Machine-learning estimates, not calculations

| compound | method | remark | work of separation [J/m²] |
|---|---|---|---|
| tetragonal BAsO$_{4}$(100) covered by orthorhombic NiB(111) | surrogate r2SCAN+rVV10 | this method failed a lab check: work of separation | 0.84 |
| orthorhombic RuSb$_{2}$(110) covered by hexagonal NiSb(10-11) | surrogate r2SCAN+rVV10 | this method failed a lab check: work of separation | 1.8 |
| cubic SnF$_{3}$(100) covered by hexagonal MnBi(10-10) | surrogate r2SCAN+rVV10 | this method failed a lab check: work of separation | 0.74 |
| orthorhombic Co$_{2}$Si(101) covered by hexagonal Re(10-10) | surrogate r2SCAN+rVV10 | - | 5.53 |
| interface between Al(111) and HfO$_{2}$(−111) (baddeleyite type) | surrogate r2SCAN+rVV10 | this method failed a lab check: a work of adhesion's change between two substrates | 0.97 |
| cubic Th(100) covered by tetragonal Sn(110) | surrogate r2SCAN+rVV10 | - | 2.19 |
| cubic ZrB$_{12}$(110) covered by tetragonal MoO$_{2}$(100) | surrogate r2SCAN+rVV10 | - | 2.53 |
| interface between Be(0001) and cubic perovskite-structured KTaO$_{3}$(110) | surrogate r2SCAN+rVV10 | this method failed a lab check: a work of adhesion's change between two substrates | 0.97 |
| tetragonal ThOTe(001) covered by tetragonal CdSnAs$_{2}$(100) | surrogate r2SCAN+rVV10 | - | 0.38 |
| trigonal Mg$_{3}$Sb$_{2}$(0001) covered by cubic LaSn$_{3}$(111) | surrogate r2SCAN+rVV10 | this method failed a lab check: work of separation | 0.92 |
| rhombohedral KBiS$_{2}$(10-14) covered by cubic NbFeSb(110) | surrogate r2SCAN+rVV10 | - | 1.3 |
| cubic YPtSb(110) covered by cubic TiTc(110) | surrogate r2SCAN+rVV10 | this method failed a lab check: work of separation | 2.82 |